Machine-learning estimates, not calculations

{"compound": "diamond cubic Si", "space_group": "Fd-3m", "system": "interstitial Mn next to interstitial Na", "method": "ML-HSE06", "remark": "shallow levels aren't counted", "ε(+/0) − Ev [eV]": 1.06}
{"compound": "rutile GeO2", "system": "Na_Ge-Sn_Ge pair", "method": "estimated HSE06", "association energy (neutral defects, energy cost of separating the pair) [eV]": 0.15}